Rough figures, taken from calculations and perturbed at random

[approximate HSE06 hybrid DFT] monoclinic HfO₂, Liᵢ-N_{O} complex: pairing energy for N_{O} (q = +2) + Liᵢ (q = +1) ⇌ (N_{O}-Liᵢ) (q = +3) (isolated defects minus complex) = -0.28 eV
[approximate HSE06 hybrid DFT] monoclinic ZrO₂ in P2₁/c, Hᵢ-v_{Zr} complex (remark: the host may rearrange around v_Zr–H_i(0); the host may rearrange around v_Zr(0); v_Zr can rearrange into a lower defect): pairing energy for neutral defects (isolated defects minus complex) = 4.55 eV
[approximate HSE06 hybrid DFT] 4H-SiC, Cᵢ-Ti_{Si} complex: pairing energy for Ti_{Si} (q = 0) + Cᵢ (q = 0) ⇌ (Ti_{Si}-Cᵢ) (q = 0) (isolated defects minus complex) = 1.88 eV